Machine-learning estimates, not calculations

With ML-predicted r2SCAN+rVV10, we obtain for the Td-WTe2(001)/cubic KBr(110) interface (remark: this method failed a lab check: work of separation) a work of separation of 0.22 J/m². With ML-predicted r2SCAN+rVV10, we obtain for the PbFCl-type LaSF(001)/trigonal BaZnO2(01-12) interface a work of separation of 0.93 J/m². With ML-predicted r2SCAN+rVV10, we obtain for Ca(001) on top of ZnGa2O4(001) (remark: this method failed a lab check: a work of adhesion's change between two substrates) a work of separation of 1.8 J/m². Calculations on the cubic ScPt3(100)/fcc Pt(100) interface with ML-predicted r2SCAN+rVV10 yield a work of separation of 5.57 J/m². Calculations on the tetragonal NbP(101)/cubic SrSe(100) interface with ML-predicted r2SCAN+rVV10 (remark: this method failed a lab check: work of separation) yield a work of separation of 0.78 J/m². Calculations on the cubic CaO(100)/tetragonal SnO2(100) interface with ML-predicted r2SCAN+rVV10 yield a work of separation of 0.61 J/m². With ML-predicted r2SCAN+rVV10, we obtain for the hexagonal HfB2(11-20)/apatite Ca5P3O12F(11-20) interface (remark: this method failed a lab check: work of separation) a work of separation of 1.38 J/m². Calculations on the hexagonal VP(10-10)/SiC(100) (F-43m) interface with ML-predicted r2SCAN+rVV10 (remark: this method failed a lab check: work of separation) yield a work of separation of 4.49 J/m².